Machine-learning estimates, not calculations

[estimated r2SCAN+rVV10] Ba3GeO (010) on a ZnAs (100) substrate: work of separation = 1.21 J/m²
[estimated r2SCAN+rVV10] RuB2 (001) on a WC (10-10) substrate: work of separation = 3.83 J/m²
[estimated r2SCAN+rVV10] NiSb (10-11) on a HfGe2 (010) substrate: work of separation = 2.74 J/m²
[estimated r2SCAN+rVV10] HfSiS (001) on a TiSi2 (001) [Cmcm] substrate: work of separation = 0.77 J/m²
[estimated r2SCAN+rVV10] PdCu3 (111) on a TaRu (101) substrate: work of separation = 4.34 J/m²
[estimated r2SCAN+rVV10] MoB2 (01-12) on a Ru2Si (100) substrate: work of separation = 4.82 J/m²
[estimated r2SCAN+rVV10] TiB2 (10-12) on a ScPdSb (100) substrate (remark: this method failed a lab check: work of separation): work of separation = 2.88 J/m²
[estimated r2SCAN+rVV10] RbHoSe2 (11-20) on a hexagonal CdS (10-10) substrate: work of separation = 0.63 J/m²
[estimated r2SCAN+rVV10] V3Sb (110) on a Dy (10-11) substrate: work of separation = 3.35 J/m²
[estimated r2SCAN+rVV10] Co2Si (101) on an InN (10-10) substrate (remark: this method failed a lab check: work of separation): work of separation = 2.74 J/m²
[estimated r2SCAN+rVV10] TaNi2 (001) on a Nb (110) substrate: work of separation = 4.52 J/m²
[estimated r2SCAN+rVV10] cubic C (110) on a ScAlN2 (110) [wurtzite (10-10)] substrate: work of separation = 3.19 J/m²
[estimated r2SCAN+rVV10] Fm-3m Co2MnSi(111) on P4/mmm FePt(001): work of separation = 4.81 J/m²
[estimated r2SCAN+rVV10] Dy (10-11) on a TaSi2 (0001) substrate: work of separation = 3.35 J/m²
[estimated r2SCAN+rVV10] Cmcm HfSi2(001) on R-3c Fe2O3(01-12) (remark: this method failed a lab check: work of separation): work of separation = 2.1 J/m²
[estimated r2SCAN+rVV10] LaZn (100) on a Pd7Se4 (010) substrate: work of separation = 3.39 J/m²
[estimated r2SCAN+rVV10] Sr(111) on YB2(10−11) (aluminium diboride structure) (remark: this method has passed no lab check, and failed one on pairs that react): work of separation = 1.37 J/m²
[estimated r2SCAN+rVV10] TiGa3 (001) on a MgIn2S4 (100) substrate (remark: this method failed a lab check: work of separation): work of separation = 1.64 J/m²
[estimated r2SCAN+rVV10] RbTbS2 (10-14) on a KCl (110) substrate: work of separation = 0.37 J/m²
[estimated r2SCAN+rVV10] PbI2 (0001) on an As2SO6 (001) substrate: work of separation = 0.16 J/m²
[estimated r2SCAN+rVV10] HfN (100) on a Rh (100) substrate: work of separation = 3.98 J/m²
[estimated r2SCAN+rVV10] Mo2GaC (0001) on a Mo2C (010) substrate: work of separation = 5.18 J/m²
[estimated r2SCAN+rVV10] R3m NiS(02-21) on Fddd TiSi2(111): work of separation = 2.24 J/m²
[estimated r2SCAN+rVV10] Pnma SnS(100) on F-43m ScNiBi(110): work of separation = 0.97 J/m²